Estimates, from a fitted model

For each compound: ML-estimated lattice constant a [angstroms]; ML-estimated Debye characteristic temperature [K]; ML-estimated enthalpy of formation ΔH_f [eV/atom]; ML-estimated heat conductivity [W/(cm K)]; ML-estimated mean atomic volume [Å³ per atom]
NaIn2IO3 (Fd-3m) is 8.7 262 -1.72 0.0242 17.89
Re7W3 (I-43m) is 7.0 337 0.02 0.173 15.02
NaRhS2 (R-3m) is 3.59 348 -0.87 0.0474 17.72
ZrGaFeNi (Fm-3m) is 6.4 378 -0.49 0.125 14.22
Sm5Fe2B6 (R-3m) is 5.63 375 -0.49 0.0412 15.61
LaZnPt (P-62m) is 7.2 192 -0.88 0.145 21.6
PbMo0.8W0.2O4 (I41/a) is 5.53 237 -1.83 0.0147 14.99
HoGa6.1Cu5.9 (I4/mmm) is 8.2 356 -0.27 0.325 14.65